Estimates, from a fitted model

# ML-estimated static dielectric constant; ML-estimated formation energy [eV/atom]; ML-estimated Young's modulus [gigapascals]
Cs₂RbCu₂Cl₇: 6.4 -1.6 18.0
MgIn4Se7: 12.2 -0.77 42.6
Ce₂MnNiO₆: 20.6 -2.9 170
CsTaO₃ (caesium tantalate): 127 -2.9 102
Mg₀.₉₁Fe₀.₀₉O: 10.9 -2.9 272
HoTiRuO₆ (space group No. 60): 28.0 -2.6 181
Na₀.₀₁Li₂.₉₉TaB₀.₀₇₆O₄.₁₁₅: 15.1 -2.8 145
Mg₄Fe₆O₁₃: 13.9 -2.2 191
KMoPO6: 10.6 -2.3 67
Sr₄Gd₃B₃Mo₂O₁₇: 16.1 -3.1 128
SrBi₂O₄: 18.2 -1.8 48.6
Fe2Sb2H4O9: 11.1 -1.4 126
Ba₀.₀₆Ca₁.₉₄MgSi₂O₇: 10.7 -3.4 105
HoMg2O4: 13.3 -3.3 204
MnCd₀.₀₂Fe₀.₉₈O₂ (space group No. 225): 17.9 -1.7 135
H2S2O7: 5.2 -1.3 22.2